Surrogate-model predictions

- P4/nmm Ta2Se(001) on R-3m KPrO2(10-14): estimated r²SCAN+rVV10 (remark: this method failed a lab check: work of separation) work of separation W_sep 0.42 J m-2
- boron arsenide (100)/AgCd₂GaS₄(100): estimated r²SCAN+rVV10 work of separation W_sep 1.29 J m-2